{"formula": "Fr3CsMg2H4F4", "sg": "P212121", "xc": "ML-r²SCAN + SOC", "valence spin splitting [meV]": 0.95}